{"formula": "ThIn2SiBi6S16", "sg": "Pnma", "case": "Na interstitial defect", "xc": "an ML model of the study of a defect (r2SCAN, against HSE06's band edges)", "remark": "further charges may be stable", "formation energy of the defect with the Fermi level at mid-gap, under growth conditions that favour it [eV]": 0.48}
{"formula": "SrSc2S4", "sg": "Pnma", "case": "Li on Sr's site, in the growth that favours it most", "xc": "ML-r2SCAN with HSE06 band edges", "remark": "further charges may be stable", "defect formation energy E^f for a mid-gap Fermi level [eV]": 0.31}
{"formula": "Bi3InO6", "sg": "R-3", "case": "F on O's site, in the growth that favours it most", "xc": "ML-r2SCAN with HSE06 band edges", "remark": "further charges may be stable", "defect formation energy E^f for a mid-gap Fermi level [eV]": -0.04}
{"formula": "Sr2CaBN3", "sg": "P4/mmm", "case": "Zr substituting for Ca, in the growth regime where the defect forms most readily", "xc": "ML-r2SCAN with HSE06 band edges", "remark": "further charges may be stable", "defect formation energy E^f for a mid-gap Fermi level [eV]": 0.77}
{"formula": "magnesium beryllium telluride (MgBe2Te3)", "sg": "Cc", "case": "H interstitial defect, in the growth regime where the defect forms most readily", "xc": "ML-r2SCAN with HSE06 band edges", "remark": "further charges may be stable", "defect formation energy E^f for a mid-gap Fermi level [eV]": 1.53}
{"formula": "Si3N4", "sg": "P6_3/m", "case": "P substituting for Si", "xc": "an ML model of the study of a defect (r2SCAN, against HSE06's band edges, with one trapped carrier's self-interaction removed)", "remark": "further charges may be stable", "formation energy of the defect with the Fermi level at mid-gap, under growth conditions that favour it [eV]": 1.39}
{"formula": "strontium scandium rhodium oxide (Sr2ScRhO5)", "sg": "Ima2", "case": "Sc vacancy, in the growth regime where the defect forms most readily", "xc": "ML-r2SCAN with HSE06 band edges", "remark": "further charges may be stable", "defect formation energy E^f for a mid-gap Fermi level [eV]": 0.93}
{"formula": "monoclinic KH2PO4", "sg": "P2_1", "case": "K antisite on the P site, in the growth regime where the defect forms most readily", "xc": "ML-r2SCAN with HSE06 band edges", "remark": "further charges may be stable", "defect formation energy E^f for a mid-gap Fermi level [eV]": 3.72}
{"formula": "AgGa2AsS2", "sg": "I-4m2", "case": "P substituting for S, in the growth regime where the defect forms most readily", "xc": "ML-r2SCAN+rVV10 with HSE06 band edges", "remark": "further charges may be stable", "defect formation energy E^f for a mid-gap Fermi level [eV]": 0.84}
{"formula": "Mg3TeO6", "sg": "Pna2_1", "case": "N substituting for O, in the growth regime where the defect forms most readily", "xc": "ML-r2SCAN with HSE06 band edges", "remark": "further charges may be stable", "defect formation energy E^f for a mid-gap Fermi level [eV]": 4.35}
{"formula": "BiSiTe3", "sg": "R-3", "case": "As substituting for Te, in the growth regime where the defect forms most readily", "xc": "ML-r2SCAN+rVV10 with HSE06 band edges", "remark": "further charges may be stable", "defect formation energy E^f for a mid-gap Fermi level [eV]": 0.21}
{"formula": "cadmium zinc oxide (Cd3ZnO4)", "sg": "C2/c", "case": "Cd self-interstitial, in the growth regime where the defect forms most readily", "xc": "ML-r2SCAN with HSE06 band edges", "remark": "further charges may be stable", "defect formation energy E^f for a mid-gap Fermi level [eV]": 0.31}
{"formula": "sodium scandium selenide (NaScSe2)", "sg": "P-3m1", "case": "Na antisite on the Sc site, in the growth regime where the defect forms most readily", "xc": "ML-r2SCAN with HSE06 band edges", "remark": "further charges may be stable", "defect formation energy E^f for a mid-gap Fermi level [eV]": 0.13}
{"formula": "SrSi7P10", "sg": "P1", "case": "O substituting for P, in the growth regime where the defect forms most readily", "xc": "ML-r2SCAN with HSE06 band edges", "remark": "further charges may be stable", "defect formation energy E^f for a mid-gap Fermi level [eV]": 0.49}
{"formula": "Ag2HgGeS4", "sg": "Pc", "case": "Fe on Hg's site, in the growth that favours it most", "xc": "ML-r2SCAN with HSE06 band edges", "remark": "further charges may be stable", "defect formation energy E^f for a mid-gap Fermi level [eV]": 0.10}
{"formula": "magnesium zinc telluride (MgZnTe2)", "sg": "P3m1", "case": "Mg vacancy, in the growth regime where the defect forms most readily", "xc": "ML-r2SCAN+rVV10 with HSE06 band edges", "remark": "further charges may be stable", "defect formation energy E^f for a mid-gap Fermi level [eV]": 0.98}